Estimates from a network trained on simulations for known or invented materials (not calculations)

Ti (Im-3m), (100) surface / ML-DFT (r2SCAN) / r²SCAN adsorption energy of H -1.0 eV
V2B (I4/mcm), (211) surface / ML-DFT (r2SCAN) / r²SCAN adsorption energy of N -2.7 eV
Mn3PdC2(01-18) slab (R-3m, rhombohedral) / ML-RPBE / E_ads(H) from RPBE -0.3 eV
NbRuPd(011) slab (Cmcm, orthorhombic) / ML-RPBE / E_ads(N) from RPBE -1.1 eV
Zr2SnC(0001) slab (P63/mmc, hexagonal) / ML-DFT (r2SCAN) / r²SCAN adsorption energy of H -1.6 eV
SrZn12 (Fm-3c), (100) surface / ML-RPBE / E_ads(H) from RPBE 0.0 eV
Pt3Ir(0001) slab (P63/mmc, hexagonal) / ML-RPBE / E_ads(O) from RPBE 1.2 eV
MgRuO4(010) slab (C2/c, monoclinic) / an ML model of the study of adsorption in HSE06+D4 (starting from r²SCAN's structures) / E_ads of OH (HSE06+D4) 1.7 eV